Estimated by a model fitted to DFT

When fcc gold (111)/orthorhombic cobalt digermanide (110) is calculated with ML-r2SCAN+rVV10, the work of separation is 2.3 J/m2.
When Pnma TiB(101) on I4/mcm Ta2Ni(101) is calculated with ML-r2SCAN+rVV10, the work of separation is 5.2 J/m2.
When tetragonal pentatungsten trisilicide (100)/cubic sodium fluoride (100) is calculated with ML-r2SCAN+rVV10 (remark: this method failed a lab check: work of separation), the work of separation is 0.6 J/m2.
When cubic TmAu (100)/tetragonal Ti5Se4 (110) is calculated with ML-r2SCAN+rVV10, the work of separation is 1.9 J/m2.
We ran ML-r2SCAN+rVV10 on hexagonal zirconium diboride (11-20)/zinc-blende beryllium telluride (100) (remark: this method failed a lab check: work of separation) and found that its work of separation is 2.3 J/m2.
When bcc tungsten (100)/rhombohedral barium hexafluorogermanate (10-10) is calculated with ML-r2SCAN+rVV10 (remark: this method failed a lab check: work of separation), the work of separation is 1 J/m2.
We ran ML-r2SCAN+rVV10 on Immm Rb2PtS2(001) on I4/mmm Ba4Sb2O(001) and found that its work of separation is 0.5 J/m2.
We ran ML-r2SCAN+rVV10 on tetragonal niobium phosphide (101)/orthorhombic nickel monosilicide (001) and found that its work of separation is 3 J/m2.
When MAX-phase Zr2InN (0001)/tetragonal pentaniobium trisilicide (110) is calculated with ML-r2SCAN+rVV10, the work of separation is 3.8 J/m2.
We ran ML-r2SCAN+rVV10 on orthorhombic hafnium disilicide (010)/orthorhombic calcium titanate (001) (remark: this method failed a lab check: work of separation) and found that its work of separation is 1.7 J/m2.
We ran ML-r2SCAN+rVV10 on F-43m DyNiSb(110) on Pnma GeS(100) and found that its work of separation is 1.1 J/m2.
We ran ML-r2SCAN+rVV10 on tetragonal zinc silicon arsenide (100)/tetragonal thulium oxyiodide (001) and found that its work of separation is 0.2 J/m2.